Values estimated by a neural network for materials that may not exist (not simulated directly):

## Na2YSbS4 (space group P2/m)
ML-r²SCAN+rVV10 results
effective hole mass: 0.62 mₑ

## potassium rubidium molybdenum sulfide KRbMoS4 (space group P2_1/m)
ML-r²SCAN+rVV10 results
effective hole mass: 1.49 mₑ

## Ba2PF (space group I4_1/amd)
ML-DFT-r2SCAN results
effective hole mass: 0.81 mₑ

## yttrium scandium nitride YSc5N6 (space group C2/m)
ML-DFT-r2SCAN results
effective hole mass: 0.48 mₑ

## Sn12H12HoCaO12 (space group R-3c)
ML-r²SCAN+rVV10 results
effective hole mass: 5.2 mₑ

## ScWReO8 (space group P3m1)
ML-r²SCAN+rVV10 results
effective hole mass: 6.3 mₑ

## RaSb2O6 (space group Fddd)
ML-DFT-r2SCAN results
effective hole mass: 2.98 mₑ

## La6TeO12 (space group R-3)
ML-DFT-r2SCAN results
effective hole mass: 5.9 mₑ